{"formula": "RbHf4Ta2N9", "sg": "Cmcm", "case": "(001) surface", "xc": "ML-r2SCAN meta-GGA", "ionization potential (IP) [eV]": 3.29}